Learned estimates of DFT results for materials that may not exist:

GaNbO4 (space group Pbcn); ML-DFT (r2SCAN); splitting of the top two valence bands: 0.00 eV
GeH3MgH3Ge4H5O6 (space group P1); ML-r2SCAN+rVV10; splitting of the top two valence bands: 0.33 eV
Sr10Mg5W2S3O30 (space group C2/m); ML-DFT (r2SCAN); splitting of the top two valence bands: 0.01 eV
PuS2F3 (space group C2/c); ML-r2SCAN+rVV10; splitting of the top two valence bands: 0.01 eV
Ca3B2N4 (space group Cmce); ML-DFT (r2SCAN); splitting of the top two valence bands: 0.02 eV
Sn(NH3)F4 (space group P-1); ML-r2SCAN+rVV10; splitting of the top two valence bands: 0.07 eV
KZrReN4 (space group P2_1/m); ML-DFT (r2SCAN); splitting of the top two valence bands: 0.06 eV
AsPN2Cl4 (space group P-1); ML-r2SCAN+rVV10; splitting of the top two valence bands: 0.01 eV
K6OSe2 (space group P4/mmm); ML-r2SCAN+rVV10; splitting of the top two valence bands: 0.00 eV
Cs2Al2SeS3 (space group R3m); ML-r2SCAN+rVV10; splitting of the top two valence bands: 0.01 eV
Na5Ge5Bi5Se9S6 (space group P2_1/m); ML-r2SCAN+rVV10; splitting of the top two valence bands: 0.04 eV
ZnBePN3 (space group Pna2_1); ML-DFT (r2SCAN); splitting of the top two valence bands: 0.03 eV
P3AtH16C16O4 (space group P1); ML-r2SCAN+rVV10; splitting of the top two valence bands: 0.15 eV
Rb2AuP (space group Cmcm); ML-r2SCAN+rVV10; splitting of the top two valence bands: 0.71 eV
Ba3Sn2O5S2 (space group P4/mmm); ML-r2SCAN+rVV10; splitting of the top two valence bands: 0.00 eV
C12H30Cl3CrN6 (space group R-3); ML-r2SCAN+rVV10; splitting of the top two valence bands: 0.00 eV
BaLu2O4 (space group Pnma); ML-DFT (r2SCAN); splitting of the top two valence bands: 0.00 eV
Ca2ScO2(SeO3)2Cl (space group P2_1); ML-DFT (r2SCAN); splitting of the top two valence bands: 0.00 eV
Hg3Te2I2 (space group I2_13); ML-r2SCAN+rVV10; splitting of the top two valence bands: 0.00 eV
Na2Ca4Ga3Te15Au3 (space group P-1); ML-r2SCAN+rVV10; splitting of the top two valence bands: 0.03 eV
Bi4As2S3 (space group P-3m1); ML-r2SCAN+rVV10; splitting of the top two valence bands: 0.11 eV
P4H2RbN3O (space group P2_1/c); ML-r2SCAN+rVV10; splitting of the top two valence bands: 0.00 eV
Sc3AsSe6 (space group C2/m); ML-r2SCAN+rVV10; splitting of the top two valence bands: 0.27 eV
C9H19ClHf2O2S2Ti (space group Pc); ML-r2SCAN+rVV10; splitting of the top two valence bands: 0.00 eV
K5BiO5 (space group C2/m); ML-DFT (r2SCAN); splitting of the top two valence bands: 0.01 eV
InAgCaF6 (space group P312); ML-r2SCAN+rVV10; splitting of the top two valence bands: 0.00 eV
HgMg2SeS2 (space group P1); ML-r2SCAN+rVV10; splitting of the top two valence bands: 0.01 eV
ReAlSn (space group I4mm); ML-DFT (r2SCAN); splitting of the top two valence bands: 0.72 eV
KRbAg2Pb2F12 (space group P4_2nm); ML-DFT (r2SCAN); splitting of the top two valence bands: 0.00 eV
Lu2ZrS5 (space group Pnma); ML-DFT (r2SCAN); splitting of the top two valence bands: 0.17 eV
YAlTe3 (space group Ama2); ML-r2SCAN+rVV10; splitting of the top two valence bands: 0.13 eV
C17H17Bi3O4 (space group P1); ML-r2SCAN+rVV10; splitting of the top two valence bands: 0.11 eV